Machine-learning estimates, not calculations

We ran estimated r2SCAN+rVV10 on Ti-ended Ti₃SiC₂(0001) with a Mg(0001) overlayer (remark: this method has passed no lab check, and failed one on pairs that react) and found that its work of separation is 2.58 J/m².

When the TiSe₂(0001)/TmNiSb(110) interface is calculated with estimated r2SCAN+rVV10 (remark: this method failed a lab check: work of separation), the work of separation is 1.29 J/m².